Machine-learning estimates, not calculations

Task: estimate the surrogate HSE06 result for the (Cd_Ga + Ag_Ga) complex in wurtzite gallium nitride.
Answer: association energy (neutral defects, isolated defects minus complex) 0.43 eV

Task: estimate the ML-estimated HSE06 result for the (Hf_Zr + Ca_Zr) complex in m-zirconia.
Answer: association energy (Ca_Zr^2- + Hf_Zr^0 ⇌ (Ca_Zr-Hf_Zr)^2-, isolated defects minus complex) 0.02 eV